Surrogate-model predictions for known or invented materials (not simulated directly)

crystal; space group; functional; ρλ along the worst axis [×10⁻¹⁶ Ω m²]
Cu1 Sn1 Sr1; I4/mmm; ML-r²SCAN; 52
Ga2 Ni3 Zr1; P4/mmm; ML-r²SCAN; 14.4
Sc5Te4As6Pd11; C2/m; ML-r2SCAN+rVV10; 74
Cu2 Ni2 Pd3; C2/m; ML-r²SCAN; 13.6